Machine-learning estimates, not calculations

When HoTl (110) [Pm-3m] on BaCO3 (101) [Pnma] is calculated with ML-predicted r²SCAN+rVV10 (remark: this method failed a lab check: work of separation), the work of separation per unit area is 0.88 J/m^2. When FePt (001) [P4/mmm] on BaTiO3 (110) [P4mm] is calculated with ML-predicted r²SCAN+rVV10 (remark: this method failed a lab check: work of separation), the work of separation per unit area is 1.48 J/m^2. When Nb3Pt (100) [Pm-3n] on CdP2 (100) [Pna21] is calculated with ML-predicted r²SCAN+rVV10 (remark: this method failed a lab check: work of separation), the work of separation per unit area is 2.81 J/m^2. We ran ML-predicted r²SCAN+rVV10 on WC (10-11) [P-6m2] on PbCl2 (001) [Pnma] (remark: this method failed a lab check: work of separation) and found that its work of separation per unit area is 1.13 J/m^2. When Th (100) [Fm-3m] on Ti5Al2C3 (0001) [R-3m] is calculated with ML-predicted r²SCAN+rVV10, the work of separation per unit area is 2.82 J/m^2. When I4/mmm TiGa3(001) on R-3m NaHF2(01-12) is calculated with ML-predicted r²SCAN+rVV10 (remark: this method failed a lab check: work of separation), the work of separation per unit area is 0.62 J/m^2. When Pnma Pt3Ge2(101) on I41/a CaWO4(112) is calculated with ML-predicted r²SCAN+rVV10 (remark: this method failed a lab check: work of separation), the work of separation per unit area is 0.46 J/m^2. We ran ML-predicted r²SCAN+rVV10 on Re (0001) [P63/mmc] on Au2O3 (010) [Fdd2] (remark: this method failed a lab check: work of separation) and found that its work of separation per unit area is 5.18 J/m^2. We ran ML-predicted r²SCAN+rVV10 on Mg (0001) [P63/mmc] on MgI2 (0001) [P-3m1] (remark: this method failed a lab check: work of separation) and found that its work of separation per unit area is 0.18 J/m^2. When V2GaC (0001) [P63/mmc] on RbLuS2 (0001) [R-3m] is calculated with ML-predicted r²SCAN+rVV10 (remark: this method failed a lab check: work of separation), the work of separation per unit area is 0.37 J/m^2. When Ta2N (11-2-1) [P-31m] on GaGeTe (0001) [R-3m] is calculated with ML-predicted r²SCAN+rVV10 (remark: this method failed a lab check: work of separation), the work of separation per unit area is 1.05 J/m^2. We ran ML-predicted r²SCAN+rVV10 on TiS2 (0001) [P-3m1] on BaMg2Sb2 (0001) [P-3m1] and found that its work of separation per unit area is 0.72 J/m^2. We ran ML-predicted r²SCAN+rVV10 on TbHg (100) [Pm-3m] on AlGaN2 (100) [Pmc21] [wurtzite (11-20)] (remark: this method failed a lab check: work of separation) and found that its work of separation per unit area is 3.24 J/m^2. We ran ML-predicted r²SCAN+rVV10 on P63/mmc ZrNi3(10-11) on Pmc21 AlGaN2(010) [wurtzite (10-10)] (remark: this method failed a lab check: work of separation) and found that its work of separation per unit area is 2.84 J/m^2. We ran ML-predicted r²SCAN+rVV10 on BaAg5 (11-21) [P6/mmm] on ZrW2 (110) [Fd-3m] and found that its work of separation per unit area is 2.66 J/m^2. When Ru5Si3 (100) [Pbam] on BaTiO3 (100) [Amm2] is calculated with ML-predicted r²SCAN+rVV10 (remark: this method failed a lab check: work of separation), the work of separation per unit area is 2.02 J/m^2. We ran ML-predicted r²SCAN+rVV10 on P-6m2 WC(11-20) on P63/mmc Ho(10-10) and found that its work of separation per unit area is 3.69 J/m^2. We ran ML-predicted r²SCAN+rVV10 on HfSi (110) [Pnma] on HfZrO4 (001) [P-1] [baddeleyite (001)] (remark: this method failed a lab check: work of separation) and found that its work of separation per unit area is 1.63 J/m^2. We ran ML-predicted r²SCAN+rVV10 on GdSb (100) [Fm-3m] on Cs (110) [Im-3m] and found that its work of separation per unit area is 0.89 J/m^2. We ran ML-predicted r²SCAN+rVV10 on TaS2 (0001) [P63/mmc] on PaN (111) [Fm-3m] and found that its work of separation per unit area is 3.17 J/m^2. When PdTe (0001) [P63/mmc] on Bi2Se3 (0001) [R-3m] is calculated with ML-predicted r²SCAN+rVV10 (remark: this method failed a lab check: work of separation), the work of separation per unit area is 0.83 J/m^2. We ran ML-predicted r²SCAN+rVV10 on TaS3 (10-1) [P21/m] on Lu2Si2O7 (110) [C2/m] (remark: this method failed a lab check: work of separation) and found that its work of separation per unit area is 0.38 J/m^2. We ran ML-predicted r²SCAN+rVV10 on MgPd (111) [Pm-3m] on SnSb2Te4 (0001) [R-3m] (remark: this method failed a lab check: work of separation) and found that its work of separation per unit area is 1.58 J/m^2. We ran ML-predicted r²SCAN+rVV10 on NbIr (101) [P4/mmm] on LaInO3 (110) [Pnma] (remark: this method failed a lab check: work of separation) and found that its work of separation per unit area is 2.8 J/m^2.